Approximate values from a learned model for materials that may not exist (not simulated directly).

ML-r²SCAN run on CuSrBS₄ (space group P4₂/mnm, tetragonal) finished: high-frequency dielectric constant ε_∞ = 6.29
ML-r²SCAN run on CuSbBr₃ (space group P3̄, trigonal) finished: ε_elec from r2SCAN = 5.33
ML-HSE run on RaCa2As2 (space group P-3m1) finished: high-frequency dielectric constant ε_∞ = 6.41
ML-r²SCAN run on H6C9SN2O2 (space group P-1) finished: ε_elec from r2SCAN = 3.36
ML-HSE run on Ca₃SbF₃ (space group Pm3̄m, cubic) finished: high-frequency dielectric constant ε_∞ = 4.57
ML-r²SCAN run on Sr3Ge2As4 (space group C2/c) finished: ε_elec from r2SCAN = 9.4
ML-r²SCAN run on MgPaCAs (space group P4/nmm, tetragonal) finished: high-frequency dielectric constant ε_∞ = 16.2
ML-r²SCAN run on CdCa₂As₂ (space group Cmc2₁, orthorhombic) finished: ε_elec from r2SCAN = 9.1
ML-r²SCAN run on ErYO3 (space group C2) finished: ε_elec from r2SCAN = 3.76
ML-HSE run on SnCa₄F₁₀ (space group I4/m, tetragonal) finished: high-frequency dielectric constant ε_∞ = 2.41
ML-r2SCAN+U and HSE06 run on CoZnTeO₆ (space group C2, monoclinic) finished: high-frequency dielectric constant ε_∞ = 5.25
ML-r²SCAN run on PdFeZr₂Cl₂ (space group I4̄2d, tetragonal) finished: high-frequency dielectric constant ε_∞ = 14.2